Estimated by a model fitted to DFT

crystal, case, method, remark, result
beta-Si3N4, Na_Si-Si_N complex, ML-predicted HSE06, shallow levels aren't counted, energy of the +3/+2 transition below the conduction band bottom 4.8 eV
wurtzite GaN, complex of a cadmium atom occupying a gallium site and zinc substituting for gallium, ML-predicted HSE06, shallow levels aren't counted, charge transition level (-1/-2) below the conduction band minimum 1.97 eV